Estimates, from a fitted model

For each compound: ML-estimated thermal conductivity k [W/mK]; ML-estimated Young's modulus [gigapascals]; ML-estimated Debye temperature [K]; ML-estimated bulk modulus [GPa]
K16Nb2P8O, 0.91, 25.4, 220, 21.1
PtIn₃ (Im3̄, No. 204), 16.9, 95, 212, 90
Zr2Ta2Ni2O11, 3.94, 228, 495, 186
CsAl(WO4)2, 2.41, 67, 285, 39.7
Ce₃TiBi₅, 3.27, 72, 164, 61
Sr₂H₃Br, 2.59, 61, 309, 36.6
LaBiO₂.₈N₀.₂ (Pnma, No. 62), 1.05, 89, 272, 71
CaZnIr₂O₆ (R3̄, No. 148), 3.81, 152, 354, 169